Estimated by a model fitted to DFT

| Formula | Theory | Remark | Work of separation W$_{sep}$ [J m⁻²] |
|---|---|---|---|
| Cu$_{3}$Au(111) on a PbF$_{2}$(110) substrate | surrogate r²SCAN+rVV10 | this method failed a lab check: a work of adhesion's change between two substrates | 0.5 |
| film of Zr$_{3}$Ge(100) on SnO(001) | surrogate r²SCAN+rVV10 | this method failed a lab check: work of separation | 1.6 |
| film of Ni(100) on GaSb(110) | surrogate r²SCAN+rVV10 | this method failed a lab check: work of separation | 2.5 |
| film of Au(110) on polar orthorhombic ZrO$_{2}$(110) | surrogate r²SCAN+rVV10 | this method failed a lab check: work of separation | 1.1 |
| Pnma BaCeO3(010) on Pbca PdS2(001) | surrogate r²SCAN+rVV10 | - | 0.7 |
| film of TbAs(100) on RbTmS$_{2}$(0001) | surrogate r²SCAN+rVV10 | this method failed a lab check: work of separation | 0.3 |
| film of TaRu(101) on PrMg$_{2}$(100) | surrogate r²SCAN+rVV10 | - | 2.9 |
| Fm-3m Cu(100) on I4/mcm Mo5Ge3(100) | surrogate r²SCAN+rVV10 | - | 2.6 |